| Crystal | Space group | System | Method | Remark | Result |
|---|---|---|---|---|---|
| monolayer GaTe on Co(10-10) | - | - | ML-r2SCAN+rVV10 with HSE06 band edges | this method failed a lab check | Schottky barrier Φ_n 0.61 eV |
| orthorhombic CaLaIrCu | Amm2, #38 | - | ML-DFT-r2SCAN | - | K_0 62 GPa |
| triclinic Ca3Cr3As4P2O21 | P-1, #2 | - | ML-DFT-HSE06 | - | estimated bandgap 4.07 eV |
| triclinic In8Ag3Sn8Te6As13 | P1, #1 | - | ML-r2SCAN+rVV10 | - | estimated bandgap 0.00 eV |
| amorphous Si69Ta24Co7 oxide | - | - | ML-r2SCAN+rVV10 | a learned potential made the glass | formation energy per atom (E_form) -2.93 eV atom⁻¹ |
| InAlAs2(001) with an Au2Ga overlayer | - | - | ML-DFT-r2SCAN | - | interface energy 0.39 J m-2 |
| Re(0001)/monolayer SnS contact | - | - | ML-r2SCAN+rVV10 with HSE06 band edges | this method failed a lab check | Schottky barrier Φ_n 0.91 eV |
| LaRhO3(110) [Pnma]/BaCu2O2(100) [I41/amd] | - | - | ML-r2SCAN+rVV10 with HSE06 band edges | - | valence band step from BaCu2O2 to LaRhO3 -0.16 eV |
| LaGeTaO6 | P312 | (0001) surface, from the bulk band edges | ML-DFT-HSE06 | - | IP 5.59 eV |
| monoclinic Ba3MgAg3 | C2/m, #12 | (001) slab | ML-DFT-r2SCAN | - | WF 2.36 eV |
| hexagonal ZnO | P63mc, #186 | N incorporated on the O sublattice | ML-r2SCAN with HSE06 band edges | further charges may be stable | (0/-1) CTL above the VBM 1.55 eV |
| rhombohedral HfTa2W3 | R-3, #148 | (21-34) slab | ML-DFT-r2SCAN | - | meta-GGA (r2SCAN) adsorption energy for *H -1.15 eV |
| orthorhombic Ca2MnAs2 | Ibam, #72 | (101) slab | ML-DFT-PBEsol | - | IP 3.36 eV |
| orthorhombic Ag2ZnGeTe2S2 | I212121, #24 | (101) slab | ML-DFT-r2SCAN | - | IP 5.53 eV |
| Bi2GeTe4(0001) [R-3m] covered by WB(001) [I41/amd] | - | - | ML-r2SCAN+rVV10 | this method failed a lab check | work of separation per unit area 0.89 J m-2 |
| PdRh3Ir | P-1 | - | ML-DFT-r2SCAN | - | formation energy per atom 0.05 eV atom⁻¹ |
| cubic Mo3B2N | P4132, #213 | (310) slab | ML-DFT-r2SCAN | - | surface energy per unit area 2.47 J m-2 |
| Cs2Cu2SnS4 | Fddd | (111) surface, from the bulk band edges | ML-r2SCAN+rVV10 | - | IP 3.78 eV |
| R-3m RbErS2(10-14) on I-42d CuInS2(110) | - | - | ML-r2SCAN+rVV10 with HSE06 band edges | 4f levels left out | valence band step from CuInS2 to RbErS2 -0.83 eV |
| trigonal CsY2AuO4 | P-3m1, #164 | (10-18) slab | ML-DFT-r2SCAN | - | IP 3.55 eV |
| Ta(100)/monolayer Bi2Se3 contact | - | - | ML-r2SCAN+rVV10 with HSE06 band edges | this method failed a lab check | Schottky barrier Φ_n -0.45 eV |
| cubic Ag3GaSiO5 | P213, #198 | - | ML-DFT-r2SCAN | - | electron effective mass m* 0.44 m_0 |
| Ca2CrAsO6 | P21/m | - | ML-DFT-r2SCAN | - | hole eff. mass 4.7 m_0 |
| CoPt9In2 | P4/mmm | - | ML-DFT-r2SCAN | - | plasma energy ħω_p 4.09 eV |
| orthorhombic GdBiO3 | Pnma, #62 | - | ML-DFT-r2SCAN | - | hole eff. mass 1.57 m_0 |
| largely disordered FeTi gate on a-Al2O3, with 4.5 O/nm² at the interface | - | - | ML-DFT-r2SCAN | a learned potential made the glass; this method failed a lab check | effective gate work function φ_m,eff 3.89 eV |
| GaGeSe glass (atomic ratio Ga:Ge:Se = 5:6:89) | - | - | ML-r2SCAN+rVV10 | a learned potential made the glass | tensile modulus 13.3 GPa |
| P63/mmc WS2(0001) on P63mc ZnO(0001)A, fit 3 | - | - | ML-r2SCAN+rVV10 with HSE06 band edges | - | valence band step from ZnO to WS2 0.38 eV |
| cubic HfCo4Ru | F-43m, #216 | - | ML-DFT-r2SCAN | - | K_0 207 GPa |
| tetragonal Ga2TeS4 | I4/m, #87 | C interstitial, in the growth that favours it most | ML-r2SCAN+rVV10 with HSE06 band edges | further charges may be stable | ΔH_f (E_F = E_VBM + E_g/2) 4.02 eV |
| FeRh(100) [Pm-3m] covered by FeNi3(100) [Pm-3m] | - | - | ML-r2SCAN+rVV10 | this method failed a lab check | work of separation per unit area 4.78 J m-2 |
| amorphous Ge48Ti25Hf14N13 oxide | - | - | ML-r2SCAN+rVV10 | a learned potential made the glass | tensile modulus 71 GPa |